Estimates, from a fitted model

# ML-estimated rigidity modulus [GPa]; ML-estimated volume per atom [Å^3]
BeZnC2N4 is 29, 11.82
Fe3NiC is 69, 10.31
Cs3InAs2 is 7.0, 41.0
Ti2Si3Sn3 is 62, 18.57
Ti4Cr is 41, 16.25
Ca2.99Mg0.01Ga1.93Al0.07Si3O12 is 90, 10.74
YAgAs2 is 41, 20.3
Ta2AlN is 110, 13.61
Na6Sm2B2S9 is 18, 21.6
EuFe is 18, 25.4
AlFeB is 110, 9.99
CaNd2Al2O7 is 110, 11.37
Na2Yb2Sc2O7 is 62, 12.72
Ti3Si0.24Ge0.76C2 is 130, 12.20
TbNiO2 is 54, 12.66
KTcSe4 is 8, 28.2
Ge7Br2Cl12 is 9, 26.4
K4InF7 is 16, 17.74
Sr3BaSn2O6 is 33, 18.45
Ta0.86W0.14C is 220, 10.82
Ca3Ti3Ru2O13 is 58, 11.82
Ti6GaSiC4 is 130, 12.21
Y3Co4 is 26, 18.24
Ag2Ca2C3O9 is 24, 12.28
Hf2GeC is 100, 15.50
Dy3Ni14Ir2 is 75, 13.68
ZrFe1.86Mn0.14 is 72, 14.80
Ba1.8Sr0.2Si0.44Ge0.55Bi0.01 is 13, 38.1
B2Nb0.8427Ti0.0733 is 220, 8.97
Al1.3Pt2.7 is 76, 14.47
CaCd(CO3)2 is 36, 11.68
Ti3C is 74, 14.29